Estimates for ideal, clean interfaces

cubic Nb3Al2C(110) on AlB2-type ThNi2(10-10) by ML-estimated r2SCAN+rVV10 -> work of separation W_sep 4.71 J m⁻²
VN(001)–Sb(0001) interface by ML-estimated r2SCAN+rVV10 (remark: this method has passed no lab check, and failed one on pairs that react) -> work of separation W_sep 0.8 J m⁻²
baddeleyite-type HfO2(−111)–Re(0001) interface by ML-estimated r2SCAN+rVV10 (remark: this method failed a lab check: a work of adhesion's change between two substrates) -> work of separation W_sep 1.55 J m⁻²
P6422 TaSi2(10-10) on Fm-3m TaC(100) by ML-estimated r2SCAN+rVV10 -> work of separation W_sep 2.58 J m⁻²
RhSi(001)–Ir(001) interface by ML-estimated r2SCAN+rVV10 (remark: this method has passed no lab check, and failed one on pairs that react) -> work of separation W_sep 4.16 J m⁻²
R-3m Ti8C5(0001) on C2/c CaAl4O7(110) by ML-estimated r2SCAN+rVV10 (remark: this method failed a lab check: work of separation) -> work of separation W_sep 2.45 J m⁻²
SnO(001)–Au(001) interface by ML-estimated r2SCAN+rVV10 (remark: this method failed a lab check: a work of adhesion's change between two substrates) -> work of separation W_sep 1.28 J m⁻²
α-W(110) on tetragonal Zr9S2(101) by ML-estimated r2SCAN+rVV10 -> work of separation W_sep 4.17 J m⁻²
I4/mmm VNi3(101) on P-1 CaGe2O5(010) by ML-estimated r2SCAN+rVV10 (remark: this method failed a lab check: work of separation) -> work of separation W_sep 2.32 J m⁻²
cubic ErSb(100) on cubic NbO(100) by ML-estimated r2SCAN+rVV10 -> work of separation W_sep 2.83 J m⁻²
orthorhombic CoB(001) on hexagonal C(0001) by ML-estimated r2SCAN+rVV10 -> work of separation W_sep 0.45 J m⁻²
CsCl-type TiTc(110) on L12 TmIn3(110) by ML-estimated r2SCAN+rVV10 -> work of separation W_sep 3.11 J m⁻²
P4/mmm MnPd(110) on P63/mmc V2AlC(0001) by ML-estimated r2SCAN+rVV10 -> work of separation W_sep 4.22 J m⁻²
P6/mmm NbAu2(10-11) on P6222 NbSi2(10-10) by ML-estimated r2SCAN+rVV10 -> work of separation W_sep 3.19 J m⁻²
tetragonal TiSb2(101) on tetragonal Pd4Se(100) by ML-estimated r2SCAN+rVV10 -> work of separation W_sep 3.23 J m⁻²
I41/amd YSi2(001) on F-43m SiC(100) by ML-estimated r2SCAN+rVV10 (remark: this method failed a lab check: work of separation) -> work of separation W_sep 3.92 J m⁻²